Machine-learning estimates, not calculations

Compound & Symmetry & Case & Theory & Remark & Result \\
\hline
monoclinic hafnium oxide & - & phosphorus-niobium pair (P$_\text{Hf}$–Nb$_\text{Hf}$) & ML-estimated HSE06 & shallow levels aren't counted & transition level above valence band (0/-1) 4.06 eV \\
ZrO2 & P42/nmc & Co migration by the interstitial mechanism, tetragonal, charge +1 & ML-r²SCAN & - & migration barrier 2.04 eV \\